formula	symmetry	case	method	H adsorption energy (r2SCAN) [eV]
Ti3Co2Sn3	P-62m	(11-20) surface	ML-r2SCAN	-0.93